Machine-learning estimates, not calculations

Compound, Method, Remark, Work of separation W_sep [J/m^2]
TbHg(100) (Pm-3m) with a Ti3SiC2(0001) (P63/mmc) overlayer, ML-predicted r²SCAN+rVV10, -, 3.41
Co2B(101) (I4/mcm) with an In(110) (I4/mmm) overlayer, ML-predicted r²SCAN+rVV10, -, 2.56
P4/mbm Hf3Si2(111) on R-3m RbTmS2(10-11), ML-predicted r²SCAN+rVV10, this method failed a lab check: work of separation, 1.68
LiF(100) (Fm-3m) with a Ca3Ti2O7(100) (Cmc21) overlayer, ML-predicted r²SCAN+rVV10, -, 0.69